Estimated by a model fitted to DFT

At the surrogate HSE06 level, Zn on Si's site next to interstitial Be in diamond cubic Si (space group Fd-3m) (remark: shallow levels aren't counted) shows a charge-state transition level (0/+) referenced to the VBM of 0.06 eV.
According to surrogate HSE06, the manganese interstitial paired with barium incorporated on the hafnium sublattice in m-hafnium dioxide (remark: shallow levels aren't counted) has a charge-state transition level (+/2+) referenced to the VBM of 1.81 eV.
According to surrogate HSE06, Lu migration by the interstitial mechanism in Si2N2O (space group Cmc21) (orthorhombic, charge +3) has a migration barrier of 1.42 eV.
At the ML-predicted HSE06 level, sodium incorporated on the silicon sublattice paired with beryllium incorporated on the silicon sublattice in α-quartz silicon dioxide shows a binding energy E$_{b}$ (positive means attraction) for neutral pair from neutral constituents of 3.4 eV.
According to ML-HSE06, the nickel interstitial paired with rhenium incorporated on the indium sublattice in cubic indium(III) phosphide (space group F$\bar{4}$3m) has a binding energy E$_{b}$ (positive means attraction) for p-type limit, E$_{F}$ = E$_{v}$ of -0.55 eV.
According to ML-estimated HSE06, calcium incorporated on the boron sublattice paired with carbon incorporated on the boron sublattice in cubic boron nitride (remark: shallow levels aren't counted) has a charge-state transition level (2-/0) referenced to the VBM of 5.52 eV.
At the estimated HSE06 level, sodium incorporated on the gallium sublattice paired with germanium incorporated on the gallium sublattice in wurtzite gallium(III) nitride (remark: shallow levels aren't counted) shows a charge-state transition level (-/0) referenced to the VBM of 0.76 eV.
At the ML-HSE06 level, Be on Si's site next to interstitial Cr in 4H-SiC (space group P63mc) (remark: shallow levels aren't counted) shows a charge-state transition level (0/+) referenced to the VBM of 0.53 eV.
According to ML-estimated HSE06, an oxygen antisite on the gallium site paired with beryllium incorporated on the gallium sublattice in beta-gallia has a binding energy E$_{b}$ (positive means attraction) for Be$_\text{Ga}^{-}$ + O$_\text{Ga}^{+}$ ⇌ (Be$_\text{Ga}$–O$_\text{Ga}$)$^{0}$ of 0.92 eV.
At the ML-estimated HSE06 level, Ga on Mo's site next to W on Mo's site in 2H-MoS2 (space group P63/mmc) (remark: shallow levels aren't counted) shows a charge-state transition level (2-/-) under the CBM of 0.89 eV.
According to surrogate HSE06, the aluminum vacancy paired with iron incorporated on the aluminum sublattice in w-aluminum nitride has a binding energy E$_{b}$ (positive means attraction) for neutral pair from neutral constituents of 0.27 eV.
According to estimated HSE06, a native oxygen interstitial paired with a lanthanum antisite on the oxygen site in hexagonal lanthanum(III) oxide (space group P$\bar{3}$m1) has a binding energy E$_{b}$ (positive means attraction) for La$_\text{O}^{5+}$ + O$_\text{i}^{0}$ ⇌ (La$_\text{O}$–O$_\text{i}$)$^{5+}$ of 1.19 eV.